Output of a DFT surrogate for possibly hypothetical materials (not simulated directly).

[ML-r2SCAN meta-GGA] amorphous Ca₇₁Ti₂₁La₈ (remark: a learned potential made the glass): density ρ = 2.2 g/cm³
[ML-r²SCAN+rVV10] amorphous MgO-Li₂O-HfO₂ (20.3 mol% HfO₂ and 13 mol% Li₂O, balance MgO) (remark: a learned potential made the glass): density ρ = 4.5 g/cm³
[ML-r²SCAN+rVV10] amorphous Si₀.₇₈Ba₀.₁₉Y₀.₀₃O₁.₄N₀.₂₇ (remark: a learned potential made the glass): density ρ = 3.3 g/cm³
[ML-r²SCAN+rVV10] amorphous Ga₂O₃-Al₂O₃-SnO₂ (36.9 mol% Al₂O₃ and 5.8 mol% SnO₂, balance Ga₂O₃) (remark: a learned potential made the glass): density ρ = 4.6 g/cm³
[ML-r²SCAN+rVV10] amorphous Ta69Hf31 oxide (remark: a learned potential made the glass): density ρ = 8.1 g/cm³
[ML-r²SCAN+rVV10] amorphous SiO₂-WO₃-MgO-Ga₂O₃ (19.5 mol% WO₃, 18.5 mol% MgO and 2.6 mol% Ga₂O₃, balance SiO₂) (remark: a learned potential made the glass): density ρ = 3.4 g/cm³
[ML-r2SCAN meta-GGA] amorphous Ti₆₆Al₃₄ (remark: a learned potential made the glass): density ρ = 4.0 g/cm³
[ML-r²SCAN+rVV10] amorphous Ge22Te12Se66 (remark: a learned potential made the glass): density ρ = 4.4 g/cm³